Estimated by a model fitted to DFT

* hexagonal cobalt(101̄0)/dicobalt silicide (001) interface: ML-estimated r2SCAN+rVV10 interfacial work of separation 3.89 J/m²
* I4/mcm Hf2Ge(101) on R-3c Ti2O3(01-12): ML-estimated r2SCAN+rVV10 interfacial work of separation 2.25 J/m²